Estimates from a network trained on simulations for materials that may not exist

[ML-r2SCAN] intermetallic MnPdZn [#63]: room-temperature resistivity = 15.8 μΩ cm
[ML-r2SCAN] intermetallic HfTi7Ga4 [#187]: room-temperature resistivity = 95 μΩ cm
[ML-PBEsol + SOC] Hf6PtY2 [P-62m]: room-temperature resistivity = 93 μΩ cm
[ML-r2SCAN] intermetallic LaY2Ir9 [#166]: room-temperature resistivity = 127 μΩ cm